Estimates, from a fitted model

For each compound: ML-estimated phononic thermal conductivity [W/m·K]; ML-estimated thermal conductivity [W/(m K)]
SnZnSc is 5.1 14.2
trigonal Ge1.928Te4.64Sb1.82Sn0.0184Pb0.5946 (P-3m1) is 0.56 0.62
cubic Ru2IrCu (Fm-3m) is 12.7 62
Ti2Cs3F9 is 1.11 0.98
CuIn0.8Al0.2Te2 is 3.63 2.63
NaHgSb is 0.50 0.79